Compound & Space group & System & Theory & Remark & Result \\
\hline
ZnSnP2 & I-42d & O on Sn's site & ML-r2SCAN with HSE06 band edges & further charges may be stable & (1+/0) charge transition level below the CBM 1.36 eV \\
Au4 Ba3 Zn7 & #12 & - & ML-r²SCAN & - & optical reflectivity R at 650 nm 63.5 % \\
YCuOSe & P4/nmm & - & ML-r²SCAN & - & polaron binding energy E$_{p}$ (holes) 69 meV \\
Fe1 Ge2 In1 Sr1 & #6 & - & ML-r²SCAN & - & T$_{vis}$ of a 10 nm film 22.6 % \\